A fitted model's guesses for possibly hypothetical materials (not simulated directly)

Al1 Cu1 Li2 (space group Fm3̄m, no. 225), (111) face by ML-r2SCAN -> surface energy 0.80 J/m2